# Estimates from a network trained on simulations for possibly hypothetical materials (not first-principles results)

Tl2ZnB2O5 in P-3m1 | ML-r²SCAN+rVV10 | G-modulus: 17.6 GPa
Sr3ZnAl2 in R-3m | ML-DFT (r2SCAN) | G-modulus: 20.8 GPa
ordered CdTe0.5Se0.5 in R3m | ML-DFT (r2SCAN) | G-modulus: 14.2 GPa
La2O3 (lanthana) in Pnma | ML-r²SCAN+rVV10 | G-modulus: 49 GPa
Ta6PdC5 in P63/mmc | ML-DFT (r2SCAN) | G-modulus: 141 GPa
Hf3Mn2Ga in P4/mmm | ML-DFT (r2SCAN) | G-modulus: 80 GPa
In8Ga15Fe5Sn8 in P3m1 | ML-DFT (r2SCAN) | G-modulus: 25.1 GPa
Ca5MnPb3 in P63/mcm | ML-DFT (r2SCAN) | G-modulus: 21.8 GPa
Y4AuTe2Se in P2/m | ML-r²SCAN+rVV10 | G-modulus: 33.4 GPa
Y8NSe3S3 in R-3m | ML-DFT (r2SCAN) | G-modulus: 50 GPa
VGaFe45NiRh3 in P63/mmc | ML-DFT (r2SCAN) | G-modulus: 67 GPa
GdY15O24 in C2 | ML-DFT (r2SCAN) | G-modulus: 66 GPa
ZnSnNb2O8 in C2/m | ML-DFT (r2SCAN) | G-modulus: 65 GPa
La2P in P-3m1 | ML-r²SCAN+rVV10 | G-modulus: 13.8 GPa
La3Ti8Ag4Se18O4 in P-1 | ML-DFT-PBEsol | G-modulus: 27.1 GPa
EuC2O2N2 in R3c | ML-r²SCAN+rVV10 | G-modulus: 18.1 GPa
Ba2Sr2Ga6TeO12 in R3m | ML-DFT (r2SCAN) | G-modulus: 32.0 GPa
Sr6Ag2Zn in Fmmm | ML-DFT (r2SCAN) | G-modulus: 11.5 GPa
NaInGe in P4/nmm | ML-DFT (r2SCAN) | G-modulus: 17.5 GPa
Gd8Sn3O8 in C2/m | ML-DFT (r2SCAN) | G-modulus: 43.8 GPa
MnGeSi2N5 in I4/mmm | ML-DFT (r2SCAN) | G-modulus: 85 GPa
InRu4Te7 in P-3m1 | ML-r²SCAN+rVV10 | G-modulus: 36.9 GPa
Ni3InPtSi in P-6m2 | ML-DFT (r2SCAN) | G-modulus: 69 GPa
Ba2Ga3PtSb4 in P-4m2 | ML-DFT (r2SCAN) | G-modulus: 17.1 GPa